Calculated results with some random noise added

monoclinic HfO2, Ta–Si defect pair (Ta_Hf–Si_Hf) / approximate HSE06 / donor level (+/0) above Ev: 4.49 eV